# Predictions of a model fitted to DFT for real and hypothetical materials (not simulated directly)

With ML-r2SCAN with hybrid band edges, we obtain for a Si₀.₇Al₀.₃O₀.₇₄N₀.₇₄/InGaAs₂ gate stack (remark: a learned potential made the glass; this method failed a lab check) an electron injection barrier of 3.5 eV.